Estimates, from a fitted model

# ML-estimated energy gap [eV]; ML-estimated highest optical phonon frequency [cm⁻¹]; ML-estimated thermal conductivity k [W/(m K)]; ML-estimated formation enthalpy [eV per atom]; ML-estimated Debye temperature [K]
Mg₀.₁Ni₀.₉O, 3.9, 520, 13.8, -1.4, 617
Si₀.₁₅Ge₁.₈₅Sb₂Te₄Se (R3̄m), 0.60, 230, 0.499, -0.21, 188
Ag₄Sn₂HgSe₇, 0.66, 230, 0.337, -0.27, 155
SrGa₀.₆Al₁.₄TeS₆, 2.5, 490, 0.78, -1.1, 251
Pb₀.₉₆Hg₀.₀₄Se, 0.22, 45, 1.42, -0.48, 164
LiSmO₂, 5.4, 560, 2.80, -3.2, 413
BiSe₀.₉Te₀.₁Cl, 1.3, 230, 0.74, -0.64, 153
GdCl₂.₉₂I₀.₀₈O₉, 6.3, 1100, 1.84, -0.78, 259
ZrTi₂Cl₁₂, 3.4, 460, 1.00, -1.8, 170
SeReTe, 0.80, 280, 6.6, -0.33, 244
Zn₁.₂₆Cd₁.₇₄P₂, 0.9, 310, 2.17, -0.27, 255
Bi₂S₁.₂Te₁.₈, 0.25, 200, 0.93, -0.23, 173
ErCl₁.₅Br₁.₅, 5.6, 270, 1.50, -2.4, 149
Zn0.89Mn0.11S, 3.5, 340, 5.3, -1.0, 325
Dy2Mo1.2Ru0.8O7, 0.9, 790, 2.42, -2.8, 426
NaAl3CdSe6, 3.0, 420, 1.17, -1.1, 220
In1.96Y0.04O3, 3.5, 660, 8.5, -1.9, 422
Mn₂Te₃F₇, 3.0, 490, 1.52, -2.1, 216
ScTiAgS₄, 0.9, 390, 1.03, -1.4, 289
DySrAgTe₃, 1.5, 150, 0.84, -1.3, 179
MgNd₂ZnS₅ (I4/mcm), 2.6, 390, 1.28, -1.9, 313
Mn₀.₀₁₉₈Zn₀.₆₄₀₂Cd₀.₄₄Cu₁.₈₅GeS₄.₁, 2.0, 400, 2.07, -0.56, 317
TlPrSe₀.₁₂Te₁.₈₈, 0.9, 140, 0.70, -1.2, 153
AgGa₀.₃In₀.₇Se₂ (I4̄2d), 1.4, 250, 0.67, -0.48, 177
BaCu2As2H2O9, 2.9, 1900, 2.18, -1.6, 347
GaSb0.73Bi0.27, 0.28, 230, 6.8, -0.16, 241
Sr₀.₄Ca₀.₆CuO₂ (P4/mmm), 1.4, 590, 4.77, -2.0, 458
CsMgCrF₆, 4.2, 620, 1.65, -3.3, 347
K₃Sc₃Se₇O₂₀, 5.2, 860, 1.86, -1.9, 293
Ca3Nd4S18Y6, 2.3, 350, 1.38, -2.4, 307
ZnFe₂Se₅, 0.58, 270, 3.76, -0.46, 224
CuIn₀.₅Ga₀.₅S₂, 1.9, 360, 4.12, -0.68, 308